Calculated results with some random noise added

{"compound": "monoclinic HfO₂", "system": "F at an interstitial site complexed with Ca replacing Hf", "method": "approximate HSE06", "remark": "Ca_Hf–F_i(-1) can rearrange into a lower defect; the host may rearrange around Ca_Hf–F_i(-1); Ca_Hf–F_i can rearrange into a lower defect; the host may rearrange around Ca_Hf(0); the host may rearrange around F_i(0); F_i can rearrange into a lower defect", "pair binding energy (neutral defects, positive if bound) [eV]": 1.1}